Estimated by a model fitted to DFT

Li substituting for Ga directly beside a single Ti atom replacing Ga in wurtzite GaN (P63mc) was studied in ML-predicted HSE06, where its stabilization energy of the pair in Li_Ga(-1) + Ti_Ga(+1) → Li_Ga–Ti_Ga(0) equals 0.8 eV.